All values below are estimates from a machine-learned model of what the named method would give, not calculations or measurements. Some random noise has been added.

Next is the first-neighbour pair formed by In on the Si sublattice and the Pt-on-Si substitution in SiGe (F-43m) (remark: all defects neutral), where ML-predicted HSE06 puts the pair binding energy at about 0.4 eV.
For the Al_i defect next to an extra vanadium atom between lattice sites in germanium, the pair binding strength (energy by which the neutral pair lies below its separate neutral constituents) at the ML-predicted HSE06 level of theory is 1.5 eV.
Estimated trap binding energy (last interstitial only, all species neutral, positive if trapped) for the Se2V cluster in Si with one Co atom in an interstitial position attached (ML-predicted HSE06): 2.53 eV.
If you need the neutral binding energy (referenced to the two isolated neutral defects, positive if pairing is favoured) for a defect pair in SiGe with O substituting for Ge next to the Be-on-Si substitution, ML-predicted HSE06 gives 1.5 eV.
Applied to a pair of adjacent defects in SiGe, ordered as zinc blende (the real alloy is random) comprising an extra C atom between lattice sites and the Mn-on-Si substitution, ML-predicted HSE06 gives the binding energy (neutral pair relative to its separate neutral parts, positive if bound) as 2.16 eV.
Note that the ML-predicted HSE06 binding energy (neutral pair relative to its separate neutral parts, positive if bound) for Cl at a site normally held by Si directly beside one Li atom in place of a host Si atom in silicon is about 3.2 eV.
ML-predicted HSE06 binding energy of the added interstitial for silicon containing a single Ta interstitial attached to a single Ga3V defect (remark: all defects neutral): 2.0 eV.
We report the ML-predicted HSE06 total cluster binding energy for a complex of one vacancy and two Mg and two Zn on adjoining lattice sites in Ge (Fd-3m) (remark: all defects neutral) as 3.9 eV.
The entry for the 1NN complex of an extra Cu atom between lattice sites with a single Hf interstitial in silicon records the ML-predicted HSE06 pairing energy (isolated neutral defects minus neutral pair, positive if bound) as about 1.0 eV.
Turning to the Sn-on-Si substitution and one Hf atom in an interstitial position in adjacent positions in the SiGe (F-43m) lattice (remark: all defects neutral), the ML-predicted HSE06 defect-defect binding energy amounts to about 0.2 eV.
Checked the ML-predicted HSE06 defect-defect binding energy for the Zr_Ge substitutional defect immediately neighbouring an interstitial Li atom in SiGe (F-43m) (remark: all defects neutral) and got about 1.2 eV.
For a substitutional Na atom immediately neighbouring one S atom in place of a host Ge atom in Ge (Fd-3m), the pair dissociation energy (energy needed to split the neutral pair into isolated neutral defects) expected from ML-predicted HSE06 is 3.22 eV.
For one Ru atom in place of a host Si atom adjacent to Sb on the Si sublattice in silicon, the ML-predicted HSE06 neutral-state binding energy is about 1.58 eV.
The ML-predicted HSE06 result for the neutral-pair binding energy of the 1NN complex of substitutional Y on the Si site with the C_i defect in SiGe is 1.45 eV.
Method: ML-predicted HSE06; property: incremental binding energy (separate cluster and interstitial minus the combined complex, all neutral); structure: one B atom in an interstitial position trapped by the vacancy-dopant cluster Zn4V in Ge (Fd-3m); value: 2.0 eV.
In the case of a vacancy whose nearest neighbours include two As and two P in silicon, the total binding energy (fully separated minus clustered, neutral charge states throughout) from ML-predicted HSE06 is 6.9 eV.
For the nearest-neighbour configuration of substitutional Zn on the Si site and substitutional Sr on the Si site in Si, the ML-predicted HSE06 neutral-pair binding energy is 1.95 eV.
With ML-predicted HSE06, the complex binding energy (sum of the two neutral formation energies minus that of the neutral pair) for Ru at a site normally held by Ge and one Br atom in place of a host Si atom side by side in SiGe, ordered as zinc blende (the real alloy is random) is 1.6 eV.
